{"formula": "La2CrO5", "sg": "Pnma", "xc": "ML-DFT-HSE06", "predicted energy band gap [eV]": 3.06}
{"formula": "Cd2Hf3O8", "sg": "C2/m", "xc": "ML-GW (G0W0@r2SCAN)", "predicted energy band gap [eV]": 5.17}
{"formula": "AlMo7O12", "sg": "R-3", "xc": "ML-DFT-HSE06", "predicted energy band gap [eV]": 1.94}
{"formula": "HfTe6AsP", "sg": "R3", "xc": "ML-GW (G0W0@r2SCAN)", "predicted energy band gap [eV]": 1.17}